* Hf5Zr2Cu2Si13 in P-6m2, hexagonal: ML-r2SCAN+rVV10 compression modulus 141 GPa